## amorphous Si65Al21La14 oxide
ML-r2SCAN+rVV10 results
remark: a learned potential made the glass
formation energy: -3.13 eV per atom

## a-Zr<sub>59</sub>La<sub>36</sub>O<sub>5</sub> (2.531 g/cm3)
ML-r2SCAN+rVV10 results
remark: a learned potential made the glass
formation energy: -0.03 eV per atom

## a-As<sub>75</sub>Ga<sub>17</sub>Zn<sub>8</sub>
ML-r2SCAN+rVV10 results
remark: a learned potential made the glass
formation energy: -0.14 eV per atom

## a-Se<sub>47</sub>Ge<sub>28</sub>Sn<sub>25</sub>
ML-r2SCAN+rVV10 results
remark: a learned potential made the glass
formation energy: -0.18 eV per atom

## amorphous Ge52Sb12Te36
ML-r2SCAN+rVV10 results
remark: a learned potential made the glass
formation energy: 0.10 eV per atom

## a-P<sub>30</sub>Si<sub>70</sub>
ML-r2SCAN+rVV10 results
remark: a learned potential made the glass
formation energy: 0.02 eV per atom

## a-Se<sub>63</sub>Ge<sub>23</sub>In<sub>14</sub>
ML-r2SCAN+rVV10 results
remark: a learned potential made the glass
formation energy: -0.32 eV per atom

## amorphous Co87Nb8P5
ML-DFT (r2SCAN) results
remark: a learned potential made the glass
formation energy: 0.04 eV per atom

## a-Ta<sub>2</sub>O<sub>5</sub>–Al<sub>2</sub>O<sub>3</sub>–SiO<sub>2</sub> (47.4 mol% Ta<sub>2</sub>O<sub>5</sub>, 28.1 mol% Al<sub>2</sub>O<sub>3</sub>, 24.6 mol% SiO<sub>2</sub>)
ML-r2SCAN+rVV10 results
remark: a learned potential made the glass
formation energy: -3.05 eV per atom

## a-SiO<sub>2</sub>–Ga<sub>2</sub>O<sub>3</sub>–WO<sub>3</sub> (73.9 mol% SiO<sub>2</sub>, 13.6 mol% Ga<sub>2</sub>O<sub>3</sub>, 12.5 mol% WO<sub>3</sub>)
ML-r2SCAN+rVV10 results
remark: a learned potential made the glass
formation energy: -2.62 eV per atom

## a-In<sub>2</sub>O<sub>3</sub>–SiO<sub>2</sub>–SnO<sub>2</sub>–ZnO (36.1 mol% In<sub>2</sub>O<sub>3</sub>, 34 mol% SiO<sub>2</sub>, 20.4 mol% SnO<sub>2</sub>, 9.5 mol% ZnO)
ML-r2SCAN+rVV10 results
remark: a learned potential made the glass
formation energy: -2.09 eV per atom

## amorphous Ta70Al17Mg13 oxynitride with 17% N
ML-r2SCAN+rVV10 results
remark: a learned potential made the glass
formation energy: -2.75 eV per atom